As15P53Se32 glass; ML-r2SCAN+rVV10 (remark: a learned potential made the glass); formation energy 0.1 eV/atom
glassy Co81Y5B14; ML-r2SCAN meta-GGA (remark: a learned potential made the glass); formation energy 0.0 eV/atom
As23Se70S7 glass; ML-r2SCAN+rVV10 (remark: a learned potential made the glass); formation energy 0.0 eV/atom
55Al2O3·24.8HfO2·20.2WO3 glass; ML-r2SCAN+rVV10 (remark: a learned potential made the glass); formation energy -3.1 eV/atom
80SiO2·16HfO2·4GeO2 glass; ML-r2SCAN+rVV10 (remark: a learned potential made the glass); formation energy -3.0 eV/atom
amorphous Zr69Nb16Ge11Te4 oxide; ML-r2SCAN+rVV10 (remark: a learned potential made the glass); formation energy -3.2 eV/atom
As37Te56Se7 glass; ML-r2SCAN+rVV10 (remark: a learned potential made the glass); formation energy 0.1 eV/atom
amorphous Ta52Ti20Ba16Pb12 oxide; ML-r2SCAN+rVV10 (remark: a learned potential made the glass); formation energy -3.0 eV/atom
amorphous Ge51Si25Y24 oxynitride with 37% N; ML-r2SCAN+rVV10 (remark: a learned potential made the glass); formation energy -1.9 eV/atom
(SnO2)0.571(In2O3)0.264(Ga2O3)0.164 glass; ML-r2SCAN+rVV10 (remark: a learned potential made the glass); formation energy -1.8 eV/atom
Zr0.55La0.45O1.269N0.337 glass; ML-r2SCAN+rVV10 (remark: a learned potential made the glass); formation energy -3.2 eV/atom
amorphous Ta90Ge10 oxide; ML-r2SCAN+rVV10 (remark: a learned potential made the glass); formation energy -2.9 eV/atom
77.6Ga2O3·9.3Nb2O5·13.1HfO2 glass; ML-r2SCAN+rVV10 (remark: a learned potential made the glass); formation energy -2.3 eV/atom
66.7HfO2·19.3La2O3·14Al2O3 glass; ML-r2SCAN+rVV10 (remark: a learned potential made the glass); formation energy -3.7 eV/atom
amorphous Si92B8 oxynitride with 90% N; ML-r2SCAN+rVV10 (remark: a learned potential made the glass); formation energy -1.2 eV/atom
amorphous Y46Zr33Hf21 oxynitride with 11% N; ML-r2SCAN+rVV10 (remark: a learned potential made the glass); formation energy -3.5 eV/atom
Ge30Si11Se24S35 glass; ML-r2SCAN+rVV10 (remark: a learned potential made the glass); formation energy -0.3 eV/atom
glassy La52Fe29B19; ML-r2SCAN meta-GGA (remark: a learned potential made the glass); formation energy 0.1 eV/atom
glassy Co50Ta18B32; ML-r2SCAN meta-GGA (remark: a learned potential made the glass); formation energy -0.1 eV/atom
amorphous W66Al24Mg10; ML-r2SCAN meta-GGA (remark: a learned potential made the glass); formation energy 0.3 eV/atom
37Ta2O5·50.7SiO2·12.3TeO2 glass; ML-r2SCAN+rVV10 (remark: a learned potential made the glass); formation energy -2.8 eV/atom
Al19C60N21 glass (ρ = 3.055 g/cm³); ML-r2SCAN+rVV10 (remark: a learned potential made the glass); formation energy 0.0 eV/atom
Ge14Si22As7S57 glass; ML-r2SCAN+rVV10 (remark: a learned potential made the glass); formation energy -0.4 eV/atom
amorphous In53Sn23Hf19Zn5 oxide; ML-r2SCAN+rVV10 (remark: a learned potential made the glass); formation energy -2.2 eV/atom
Ga39Te6Se55 glass; ML-r2SCAN+rVV10 (remark: a learned potential made the glass); formation energy -0.5 eV/atom
Ge33Se28S39 glass; ML-r2SCAN+rVV10 (remark: a learned potential made the glass); formation energy -0.2 eV/atom
amorphous Si68Zr32 oxynitride with 37% N; ML-r2SCAN+rVV10 (remark: a learned potential made the glass); formation energy -2.4 eV/atom
84SnO2·9.6ZnO·3.7Ga2O3·2.7Al2O3 glass; ML-r2SCAN+rVV10 (remark: a learned potential made the glass); formation energy -1.8 eV/atom
Ge22Sb21Se57 glass; ML-r2SCAN+rVV10 (remark: a learned potential made the glass); formation energy -0.2 eV/atom
67SiO2·13.6Al2O3·19.3ZrO2 glass; ML-r2SCAN+rVV10 (remark: a learned potential made the glass); formation energy -3.1 eV/atom
amorphous Si61Ca36Ti3 oxynitride with 47% N; ML-r2SCAN+rVV10 (remark: a learned potential made the glass); formation energy -2.3 eV/atom
amorphous Sb22Ge4Se74; ML-r2SCAN+rVV10 (remark: a learned potential made the glass); formation energy -0.1 eV/atom